Values estimated by a neural network.

a PdGa7(116) slab (I4/mmm, no. 139) was studied in ML-r²SCAN, where its surface energy γ equals 0.54 J/m2. Within ML-r²SCAN, an Er3Os(001) slab (Pnma, no. 62) is found to have an E_vac − E_F of 2.98 eV. a Hg3Mg4S6I2(010) slab (Cm, no. 8) was studied in ML-r²SCAN, where its surface energy γ equals 0.31 J/m2. amorphous 83ZrO2·12.9Ta2O5·4.1Lu2O3 was studied in ML-r²SCAN (remark: a learned potential made the glass), where its static dielectric constant equals 22.3. Within ML-HSE06, Ti3SnPb4Se8O32 (P21/c, no. 14) is found to have a predicted E_g of 4.18 eV. Within ML-r²SCAN, Zr8YIn2 (C2/m, no. 12) is found to have a bulk modulus B_0 of 86 GPa. SrAs4O10 (P-1, no. 2) was studied in ML-r2SCAN+U and HSE06, where its static ε_r equals 10.6. Within ML-r2SCAN+rVV10, amorphous 57.5La2O3·42.5ZrO2 (remark: a learned potential made the glass) is found to have a Young modulus of 90 GPa.